formula & symmetry & case & functional & remark & result \\
\hline
TlVO(SO$_{4}$)$_{2}$ & #19 & Cr substituting for vanadium, in the growth environment that most promotes this defect & ML-r²SCAN with HSE06 band edges & further charges may be stable & midgap formation energy 1.28 eV \\
(001) Ti$_{6}$V$_{6}$N$_{11}$ surface & #12 & - & ML-DFT (r2SCAN) & - & surface energy 1.81 J m⁻² \\
GaTe monolayer contacted by NiSi$_{2}$(110) & - & - & ML-r²SCAN+rVV10 with HSE06 band edges & this method failed a lab check & electron Schottky barrier 0.86 eV \\
Mn3Sn & P63/mmc & Mn migration by the vacancy mechanism, path: the easiest & ML-r²SCAN on a learned potential's paths & - & diffusion barrier 0.74 eV \\
Ga$_{12}$H$_{12}$NiN$_{12}$ & #15 & - & ML-r²SCAN+rVV10 & - & predicted energy band gap 1.47 eV \\
Pnma Ca$_{2}$Sn(101)/Pnma Ca$_{2}$Ge(001) heterointerface & - & - & ML-r²SCAN+rVV10 with HSE06 band edges & - & valence band offset ΔE$_{v}$ (positive if lower in Ca$_{2}$Ge) 0.01 eV \\
amorphous Zr$_{22.4}$B$_{6.9}$Ti$_{5.2}$O$_{65.5}$ & - & - & ML-DFT (r2SCAN) & a learned potential made the glass & static dielectric constant ε$_{0}$ 20.1 \\
Zn$_{3}$In$_{2}$Ge$_{3}$P$_{8}$ & #81 & - & ML-DFT (r2SCAN) & - & K$_{0}$ 78 GPa \\